compound	symmetry	functional	spin polarization of the current [%]
tetragonal Cu2ZrGeTe3Se	P-4m2, no. 115	ML-DFT-r2SCAN	4
hexagonal IrCa3	P63/mmc, no. 194	ML-DFT-r2SCAN	-5